Surrogate-model predictions

ML-estimated HSE06 predicts that Be substituting for Hf next to In replacing a Hf atom in monoclinic HfO2 (space group P21/c) has an equilibrium binding energy at mid-gap of -0.15 eV. ML-estimated HSE06 predicts that substitutional Zn on the Mo site and an extra F atom between lattice sites on neighbouring sites in bulk 2H-MoS2 has a binding energy in the neutral charge state of 0.6 eV.